Estimates for ideal, clean interfaces

Q: What does surrogate r2SCAN+rVV10 give for tetragonal Sn(100) with a fcc Au(100) overlayer?
A: The work of separation is 1.87 J/m².

Task: estimate the surrogate r2SCAN+rVV10 result for rhombohedral RbTbSe2(0001) with a fcc Au(111) overlayer (remark: this method failed a lab check: work of separation).
Answer: work of separation 0.46 J/m²

Task: estimate the surrogate r2SCAN+rVV10 result for Fm-3m Au(111) on Pmn21 WTe2(001).
Answer: work of separation 0.64 J/m²

Q: What does surrogate r2SCAN+rVV10 give for cubic YPd3(111) with a trigonal SiTe2(0001) overlayer?
A: The work of separation is 1.79 J/m².

Q: What does surrogate r2SCAN+rVV10 give for tetragonal TaP(101) with a cubic YZn(110) overlayer?
A: The work of separation is 3 J/m².

Task: estimate the surrogate r2SCAN+rVV10 result for tetragonal Si3Ge(112) [diamond structure (110)] with a fcc Rh(110) overlayer (remark: this method failed a lab check: work of separation).
Answer: work of separation 4.71 J/m²

Q: What does surrogate r2SCAN+rVV10 give for Pm-3m CsPbBr3(110) on Fd-3m MgAl2O4(110)?
A: The work of separation is 0.64 J/m².

Task: estimate the surrogate r2SCAN+rVV10 result for cubic SrF2(111) with a trigonal Ta2C(0001) overlayer (remark: this method failed a lab check: work of separation).
Answer: work of separation 0.64 J/m²

Task: estimate the surrogate r2SCAN+rVV10 result for hexagonal BeO(0001)A with a fcc Al(111) overlayer (remark: this method failed a lab check: work of separation).
Answer: work of separation 2 J/m²

Task: estimate the surrogate r2SCAN+rVV10 result for R-3m NaYS2(0001) on I41/amd HfSiO4(100).
Answer: work of separation 0.47 J/m²

Task: estimate the surrogate r2SCAN+rVV10 result for trigonal SiTe2(01-11) with a cubic LaZn(100) overlayer.
Answer: work of separation 2.46 J/m²

Q: What does surrogate r2SCAN+rVV10 give for cubic NaF(100) with a cubic LuPd(100) overlayer (remark: this method failed a lab check: work of separation)?
A: The work of separation is 0.43 J/m².

Task: estimate the surrogate r2SCAN+rVV10 result for cubic Mg2Sn(111) with an α-BiTaO4(010) overlayer.
Answer: work of separation 1.27 J/m²

Task: estimate the surrogate r2SCAN+rVV10 result for tetragonal SnO(001) with a pyrite-type RuSe2(100) overlayer.
Answer: work of separation 0.55 J/m²

Q: What does surrogate r2SCAN+rVV10 give for P63/mmc Mg(10-11) on Fm-3m ThN(100)?
A: The work of separation is 1.25 J/m².

Q: What does surrogate r2SCAN+rVV10 give for cubic ZrB12(110) with a fcc Cu(100) overlayer?
A: The work of separation is 3.7 J/m².

Task: estimate the surrogate r2SCAN+rVV10 result for Fm-3m NbC(100) on P42/nmc HfO2(001) (remark: this method failed a lab check: work of separation).
Answer: work of separation 1.57 J/m²

Task: estimate the surrogate r2SCAN+rVV10 result for orthorhombic W2C(101) with a 1T-PdTe2(0001) overlayer.
Answer: work of separation 2.66 J/m²

Q: What does surrogate r2SCAN+rVV10 give for Pm-3m FeCo(110) on P42/mnm Bi2MgO6(110) (remark: this method failed a lab check: work of separation)?
A: The work of separation is 4.68 J/m².

Task: estimate the surrogate r2SCAN+rVV10 result for orthorhombic Bi2SiO5(100) with a FeB-type ZrGe(110) overlayer (remark: this method failed a lab check: work of separation).
Answer: work of separation 2.3 J/m²

Q: What does surrogate r2SCAN+rVV10 give for cubic Nb3Sn(110) with an orthorhombic Mo2C(010) overlayer?
A: The work of separation is 5.26 J/m².

Q: What does surrogate r2SCAN+rVV10 give for cubic Nb3Sn(100) with a cubic Nb3Ge(111) overlayer?
A: The work of separation is 4.08 J/m².

Q: What does surrogate r2SCAN+rVV10 give for CuPd(110) on C49-structured TiSi2(010) (remark: this method has passed no lab check, and failed one on pairs that react)?
A: The work of separation is 3.7 J/m².

Q: What does surrogate r2SCAN+rVV10 give for Ce(001) on LaInO3(001) (remark: this method failed a lab check: a work of adhesion's change between two substrates)?
A: The work of separation is 2.98 J/m².